Estimates for ideal, clean interfaces

R-3m LiCoO2(10-14) on Fm-3m NaCl(100) was studied in ML-estimated r2SCAN+rVV10, where its ideal work of separation equals 0.45 J/m2.

trigonal CaZn₂P₂ (0001) on cubic RuSi (100) was studied in ML-estimated r2SCAN+rVV10, where its ideal work of separation equals 1.96 J/m2.

cubic ThTe (100) on orthorhombic YSi (001) was studied in ML-estimated r2SCAN+rVV10, where its ideal work of separation equals 2.4 J/m2.

Fd-3m ZrMo2(100) on Pnma PtSi(100) was studied in ML-estimated r2SCAN+rVV10, where its ideal work of separation equals 4.3 J/m2.

tetragonal WB (001) on cubic CoSi₂ (110) was studied in ML-estimated r2SCAN+rVV10, where its ideal work of separation equals 3.99 J/m2.

tetragonal In (101) on orthorhombic Ti₃B₄ (001) was studied in ML-estimated r2SCAN+rVV10, where its ideal work of separation equals 2.61 J/m2.

Within ML-estimated r2SCAN+rVV10, cubic TiIr₃ (110) on orthorhombic TiB (001) is found to have an ideal work of separation of 5.44 J/m2.

Pm-3m HoHg(100) on P21/m TaSe3(001) was studied in ML-estimated r2SCAN+rVV10, where its ideal work of separation equals 2.6 J/m2.

Within ML-estimated r2SCAN+rVV10, orthorhombic Ba₃P₄ (100) on cubic FeSi (100) is found to have an ideal work of separation of 1.98 J/m2.

Within ML-estimated r2SCAN+rVV10, orthorhombic InGaN₂ (100) [wurtzite (11-20)] on hexagonal InN (10-10) is found to have an ideal work of separation of 2 J/m2.

Within ML-estimated r2SCAN+rVV10, tetragonal CdZnTe₂ (001) [zincblende (100)] on tetragonal MgH₂ (110) is found to have an ideal work of separation of 0.57 J/m2.

Within ML-estimated r2SCAN+rVV10, Ti (0001) on top of C (0001) (graphite type) (remark: this method failed its lab check) is found to have an ideal work of separation of 1.79 J/m2.

P21/m Ta2Se3(10-1) on P6/mmm YSi2(11-20) was studied in ML-estimated r2SCAN+rVV10, where its ideal work of separation equals 0.54 J/m2.

Within ML-estimated r2SCAN+rVV10, hexagonal SrPd₅ (0001) on cubic LaMg₂ (111) is found to have an ideal work of separation of 3.96 J/m2.

hexagonal TiB₂ (0001) on cubic TiIr₃ (110) was studied in ML-estimated r2SCAN+rVV10, where its ideal work of separation equals 6.59 J/m2.

Within ML-estimated r2SCAN+rVV10, Pm-3m Po(100) on Immm Ti3B4(001) is found to have an ideal work of separation of 2.32 J/m2.

cubic TaN (100) on tetragonal WB (001) was studied in ML-estimated r2SCAN+rVV10, where its ideal work of separation equals 4.49 J/m2.

cubic SrF₂ (110) on hexagonal SrCuAs (10-12) was studied in ML-estimated r2SCAN+rVV10, where its ideal work of separation equals 0.83 J/m2.

Within ML-estimated r2SCAN+rVV10, C2/m As2Te3(100) on Amm2 BaTiO3(100) is found to have an ideal work of separation of 0.3 J/m2.

cubic ScSb (100) on hexagonal NbGe₂ (10-10) was studied in ML-estimated r2SCAN+rVV10, where its ideal work of separation equals 1.54 J/m2.

Within ML-estimated r2SCAN+rVV10, Fm-3m Co2MnSn(100) on Cmcm BaZnOS(010) (remark: this method failed a lab check: work of separation) is found to have an ideal work of separation of 1.55 J/m2.

Within ML-estimated r2SCAN+rVV10, Cmcm TiSi2(010) on Fm-3m Rb2PtCl6(111) (remark: this method failed a lab check: work of separation) is found to have an ideal work of separation of 1.4 J/m2.

Within ML-estimated r2SCAN+rVV10, Fm-3m LaTe(100) on I4/m Nb5Se4(100) is found to have an ideal work of separation of 0.51 J/m2.

cubic PtAs₂ (100) on rhombohedral KLaS₂ (10-14) was studied in ML-estimated r2SCAN+rVV10, where its ideal work of separation equals 0.65 J/m2.

Within ML-estimated r2SCAN+rVV10, cubic RhSi (111) on cubic V₃Ge (100) is found to have an ideal work of separation of 4.39 J/m2.

orthorhombic IrSi (011) on tetragonal Hf₃Si₂ (100) was studied in ML-estimated r2SCAN+rVV10, where its ideal work of separation equals 3.79 J/m2.

Within ML-estimated r2SCAN+rVV10, cubic LuS (100) on tetragonal InGaSb₂ (100) [zincblende (110)] (remark: this method failed a lab check: work of separation) is found to have an ideal work of separation of 1.03 J/m2.

P4/mbm Ta3B2(100) on P-3m1 SrMg2N2(10-11) was studied in ML-estimated r2SCAN+rVV10 (remark: this method failed a lab check: work of separation), where its ideal work of separation equals 2.19 J/m2.

Ir (001) on top of caesium chloride-type RuSi (110) was studied in ML-estimated r2SCAN+rVV10 (remark: this method has passed no lab check, and failed one on pairs that react), where its ideal work of separation equals 4.71 J/m2.

orthorhombic HfSi (001) on tetragonal CoSn₂ (101) was studied in ML-estimated r2SCAN+rVV10, where its ideal work of separation equals 1.96 J/m2.

Within ML-estimated r2SCAN+rVV10, R-3m SrUO4(01-12) on C2/m Y2Si2O7(110) is found to have an ideal work of separation of 1.35 J/m2.

Within ML-estimated r2SCAN+rVV10, P63/mmc TaS2(0001) on P-3m1 Ti2O(01-11) is found to have an ideal work of separation of 2.58 J/m2.